Output of a DFT surrogate for known or invented materials.

Task: estimate the ML model of the study of adsorption in HSE06 (starting from r²SCAN's structures) result for a (010)-oriented La3SbSe2 surface (Immm).
Answer: CO adsorption energy (HSE06) -0.53 eV

Q: What does ML-DFT-r2SCAN give for a (10-10)-oriented MnTe2Zr6 surface (P-62m)?
A: The H adsorption energy (r2SCAN) is -1.26 eV.

Q: What does ML-RPBE give for a (10-11)-oriented AuNi2Sn4 surface (R-3m)?
A: The RPBE-calculated adsorption energy E_ads for CH3 is 0.87 eV.

Task: estimate the ML model of the study of adsorption in HSE06+D4 (starting from r²SCAN's structures) result for a (111)-oriented AuIr3 surface (Pm-3m).
Answer: energy change on sulfur adsorption using the HSE06 hybrid functional with Grimme's D4 dispersion -2.22 eV